Estimates for ideal, clean interfaces

ML-r2SCAN+rVV10 gives cubic TaN(100) grown on rhombohedral KLaS2(10-14) (remark: this method failed a lab check: work of separation) a work of separation of 0.78 J/m².

ML-r2SCAN+rVV10 gives cubic MgPd(110) grown on cubic LaRu2(110) a work of separation of 2.61 J/m².

ML-r2SCAN+rVV10 gives cubic ScPd3(111) grown on hexagonal Ru(10-11) a work of separation of 4.35 J/m².

ML-r2SCAN+rVV10 gives tetragonal HfH2(112) grown on SiO2(101) [P41212] (remark: this method failed a lab check: work of separation) a work of separation of 2.48 J/m².

ML-r2SCAN+rVV10 gives cubic Cs(110) grown on cubic CuAu3(100) a work of separation of 1.14 J/m².

ML-r2SCAN+rVV10 predicts that berlinite-structured AlPO4(10−12) covered by Sc(0001) (remark: this method failed a lab check: a work of adhesion's change between two substrates) has a work of separation of 2.09 J/m².

ML-r2SCAN+rVV10 gives cubic LiGa(110) grown on trigonal BaMg2Bi2(0001) (remark: this method failed a lab check: work of separation) a work of separation of 0.9 J/m².

ML-r2SCAN+rVV10 predicts that cubic TmAu(111) grown on cubic Fe(110) has a work of separation of 3.08 J/m².

ML-r2SCAN+rVV10 gives P-6m2 MoC(10-10) on Pm-3m Ca3BiN(110) (remark: this method failed a lab check: work of separation) a work of separation of 1.33 J/m².

ML-r2SCAN+rVV10 gives cubic YZn(110) grown on cubic Nb3Al2C(110) a work of separation of 3.23 J/m².

ML-r2SCAN+rVV10 predicts that trigonal GeO2(10-10) grown on rhombohedral Ga2O3(0001) has a work of separation of 1.61 J/m².

ML-r2SCAN+rVV10 gives tetragonal MnPt(101) grown on tetragonal CaHBr(001) (remark: this method failed a lab check: work of separation) a work of separation of 0.31 J/m².

ML-r2SCAN+rVV10 gives cubic Al(110) grown on tetragonal Sr2Nb5O9(001) a work of separation of 1.55 J/m².

ML-r2SCAN+rVV10 predicts that tetragonal HgCdTe2(100) [zincblende (110)] grown on orthorhombic SrSnO3(001) has a work of separation of 0.72 J/m².

ML-r2SCAN+rVV10 gives rhombohedral LiTaO3(11-20) grown on cubic Si(111) a work of separation of 1.76 J/m².

ML-r2SCAN+rVV10 gives tetragonal TiAl3(001) grown on orthorhombic Ca2Ga2O5(110) (remark: this method failed a lab check: work of separation) a work of separation of 1.45 J/m².

ML-r2SCAN+rVV10 predicts that Pbcn W2C(101) on I4/mmm Ba2PbO4(112) (remark: this method failed a lab check: work of separation) has a work of separation of 3.57 J/m².

ML-r2SCAN+rVV10 gives tetragonal Ti5Si4(100) grown on rhombohedral MgAl2Se4(0001) (remark: this method failed a lab check: work of separation) a work of separation of 0.51 J/m².

ML-r2SCAN+rVV10 gives Pm-3m ScAl3(110) on Immm LiC(101) (remark: this method failed a lab check: work of separation) a work of separation of 0.88 J/m².

ML-r2SCAN+rVV10 predicts that P63/mmc Hf(10-10) on P6/mmm YGa2(11-20) has a work of separation of 3.08 J/m².

ML-r2SCAN+rVV10 predicts that cubic LaZn(111) grown on tetragonal TiGa3(101) has a work of separation of 2.63 J/m².

ML-r2SCAN+rVV10 predicts that monoclinic ZrS3(001) grown on rhombohedral Sb2Te3(0001) has a work of separation of 0.28 J/m².

ML-r2SCAN+rVV10 gives hexagonal MoP(10-10) grown on rhombohedral NaInSe2(10-11) (remark: this method failed a lab check: work of separation) a work of separation of 0.52 J/m².

ML-r2SCAN+rVV10 gives Pnnm PtGe2(110) on I41/a BaMoO4(001) (remark: this method failed a lab check: work of separation) a work of separation of 0.44 J/m².